compound  method  interface dipole barrier [eV]
MgO (100)/SiS$_2$ (010) interface  ML-r2SCAN+rVV10  0.28
Ag (100)/TaBO$_4$ (110) interface  ML-r2SCAN+rVV10  -0.55
tetragonal ZrO$_2$ (001)/CaZn$_2$As$_2$ (0001) interface  ML-r2SCAN+rVV10  -0.41
BP (100)/TaON (11$\bar{1}$) interface  ML-r2SCAN+rVV10  0.75
Pnnm CaBr2(010) on R3m GeTe(11-20)  ML-r2SCAN+rVV10  0.57
Pnma Ni2Ge(001) on P-3m1 SrMg2N2(0001)  ML-r2SCAN+rVV10  2.01
Ta (110)/CdF$_2$ (110) interface  ML-r2SCAN+rVV10  1.24
R-3c CaCO3(0001) on P63/mmc BaAgSb(10-10)  ML-r2SCAN+rVV10  -0.68
Na$_2$HgO$_2$ (001)/InSe (0001) (P6$_3$/mmc) interface, fit 2  ML-r2SCAN+rVV10  -0.55
TiC (100)/LiC (101) interface  ML-r2SCAN+rVV10  1.40
PtIn$_2$ (110)/cubic PbTiO$_3$ (110) interface  ML-r2SCAN+rVV10  0.71
PdAs$_2$ (110)/AlInP$_2$ (100) [zincblende (110)] interface, fit 3  ML-r2SCAN+rVV10  -0.06
Xe (110)/AlGaN$_2$ (010) [wurtzite (10-10)] interface  ML-r2SCAN+rVV10  -0.54
AlF$_3$ (0001)/SnO$_2$ (110) interface, fit 2  ML-r2SCAN+rVV10  1.82
InTe (111)/ilmenite-type CaSnO$_3$ (0001) interface  ML-r2SCAN+rVV10  2.66
TiN (100)/LiNbO$_2$ (0001) interface  ML-r2SCAN+rVV10  1.27